Machine-learning estimates, not calculations

P63/mmc Hf(10-11) on R32 Ni3Se2(10-11)
functional: estimated r²SCAN+rVV10
work of separation: 3.27 J/m²